Estimated by a model fitted to DFT

| Crystal | System | Theory | Remark | Result |
|---|---|---|---|---|
| α-quartz silicon(IV) oxide | I_O–Fᵢ center | ML-estimated HSE06 | shallow levels aren't counted | trap depth Ec − Et (+2/+1) 7.22 eV |
| tetragonal zirconium(IV) oxide | zirconium-vacancy-assisted migration of zirconium-site scandium, q = -5 | estimated HSE06 | - | migration barrier 3.02 eV |